Wherever a method is named below, the value is a machine-learned estimate of what it would give, not a calculation or measurement. Some random noise has been added.

For Te on a host lattice site at the interface that Si(001) forms with Zr5Ge3 (Mn5Si3 type) (remark: an idealized interface), ML-r2SCAN gives the segregation energy (final minus initial energy as the dopant leaves the semiconductor interior for the best interface site) as about -2.2 eV.
Based on ML-r2SCAN, the interface segregation energy for one Zn atom in place of a host Si atom where Ni meets SiGe(110) (remark: an idealized interface) is estimated at about -0.9 eV.
The ML-r2SCAN value of the best-site segregation energy (interface minus semiconductor interior) for interstitial Zr at the plane of contact between PtGe and Si(111) (remark: an idealized interface) is about -2.52 eV.
Method: ML-r2SCAN; property: interfacial dopant segregation energy; structure: an extra Mn atom between lattice sites at the SiGe(001) face beneath a layer of amorphous Al0.9Mg0.1O1.45 (remark: an idealized interface; a learned potential made the glass); value: -0.03 eV.
ML-r2SCAN interfacial segregation energy for As occupying one Si site at the interface between MgPd and Si(111) (remark: an idealized interface): -0.7 eV.
The short answer is that the ML-r2SCAN solute segregation energy (energy with the dopant at its preferred interface site less that with it in the semiconductor) for an interstitial Ni atom at the Er3Si5/Ge(001) interface (remark: an idealized interface) is -2.50 eV.
Evaluating the bulk-to-interface segregation energy for the Ru/SiGe(110) interface with N at a site normally held by Si (remark: an idealized interface) with ML-r2SCAN gives -2.1 eV.
The entry for the Na_i defect at an interface site in the Na (bcc)/Si(001) stack (remark: an idealized interface) records the ML-r2SCAN interfacial segregation energy as -1.1 eV.
Here the interface segregation energy (lowest-energy interface site minus semiconductor bulk site) for an extra Cl atom between lattice sites at the plane of contact between amorphous Al0.8Y0.2O1.5 and Ge(001) (remark: an idealized interface; a learned potential made the glass) is given by ML-r2SCAN as -3.8 eV.
The ML-r2SCAN bulk-to-interface segregation energy for the W_i defect placed at the Ni3Ge-on-Ge(110) interface (remark: an idealized interface) is about -3.3 eV.
System: a single C interstitial at the Si(001) face beneath a layer of Ni5Ga3 (remark: an idealized interface); functional: ML-r2SCAN; best-site segregation energy (interface minus semiconductor interior): -2.0 eV.
ML-r2SCAN puts the minimum segregation energy (interface minus semiconductor interior, at the most favourable site) for substitutional Te at the Ge(001) face beneath a layer of alpha-FeSi2 (remark: an idealized interface) at about -2.3 eV.
As for one Al atom in place of a host Si atom at the interface of amorphous In0.8Nb0.2O1.7 on Si(001) (remark: an idealized interface; a learned potential made the glass), the interface segregation energy (lowest-energy interface site minus semiconductor bulk site) with ML-r2SCAN comes out at about -1.17 eV.
The table lists the ML-r2SCAN bulk-to-interface segregation energy for interstitial Al at the interface of SiGe(001) with an overlayer of Sc3Si5 (AlB2 type with ordered vacancies) (remark: an idealized interface) as -2.12 eV.
